Estimates, from a fitted model

For each compound: ML-estimated melting point [K]; ML-estimated average atomic volume [Å³]
Y3SbO3, 2116, 18.56
rubidium cesium chloride Rb0.3Cs0.7Cl, 887, 35.3
Na9NdSm3Br18Cl3, 839, 29.9
Al2Co intermetallic, 1435, 13.65
Mg4Sb2O9, 2128, 10.82
ScBW, 2287, 13.82
Al2FeS4, 1482, 19.05
NaLa4CSe4N3, 1516, 22.0
CuSc2 intermetallic, 1184, 19.83
potassium rhenium sulfide KReS4, 865, 25.6
Dy2GeS5, 1554, 21.3
vanadium palladium silicide VPdSi, 1674, 13.98
aluminum silicide AlSi2, 970, 17.44
caesium cadmium triiodide, 709, 42.2
Li2AsSe3, 749, 22.1
rubidium nickel chloride RbNi2Cl3, 739, 23.7
Sb3Br4F29, 322, 15.85
BaFCl0.6Br0.4 (P4/nmm, tetragonal), 1251, 23.8
Rb3BSe3, 793, 34.3
calcium tetrafluoroberyllate, 1061, 12.04
ordered Ga0.25Al0.75, 681, 17.02
europium platinum nitride Eu2PtN2 (I4/mmm, tetragonal), 1768, 17.31
CrGa3 intermetallic, 1013, 15.77
Tm2Se5O13, 927, 14.59
Nb26Ru8In9, 1798, 17.55
Eu15Pb4 intermetallic, 1220, 39.6
europium(II) fluoride bromide (Pnma, orthorhombic), 1240, 21.6
HfSiNi, 2106, 14.60
Ag16PbSe3S6, 1024, 20.6
strontium gold fluoride SrAuF5, 850, 15.94
Tb26Ni8In9 intermetallic, 1208, 25.6
Cs9SbSe6, 925, 43.2